{"formula": "BeCu/In2AsP(110) Schottky junction", "xc": "ML-r2SCAN", "interfacial energy [J/m^2]": 1.16}
{"formula": "PdAs2 on GaN(000-1)", "xc": "ML-r2SCAN", "interfacial energy [J/m^2]": 1.84}
{"formula": "ZrSi/AlGaN2(10-10) Schottky junction", "xc": "ML-r2SCAN", "interfacial energy [J/m^2]": 1.11}
{"formula": "TaSn2/BeTe(110) Schottky junction", "xc": "ML-r2SCAN", "interfacial energy [J/m^2]": 0.90}
{"formula": "ScIr on ZnTe(001)", "xc": "ML-r2SCAN", "interfacial energy [J/m^2]": 0.57}
{"formula": "RuGa/CdTe(001) Schottky junction", "xc": "ML-r2SCAN", "interfacial energy [J/m^2]": 0.78}
{"formula": "IrSn2/3C-SiC(100) Schottky junction", "xc": "ML-r2SCAN", "interfacial energy [J/m^2]": 1.51}
{"formula": "ScZn on InAlP2(110)", "xc": "ML-r2SCAN", "interfacial energy [J/m^2]": -0.82}
{"formula": "PtSn/CdSe(0001) Schottky junction", "xc": "ML-r2SCAN", "interfacial energy [J/m^2]": 0.81}
{"formula": "RhTe on Si(110), with segregated Mo", "xc": "ML-r2SCAN", "interfacial energy [J/m^2]": -0.17}
{"formula": "ZrGa2/AlGaAs2(110) Schottky junction", "xc": "ML-r2SCAN", "interfacial energy [J/m^2]": 0.90}
{"formula": "Ni4B3/AlN(000-1) Schottky junction", "xc": "ML-r2SCAN", "interfacial energy [J/m^2]": 2.17}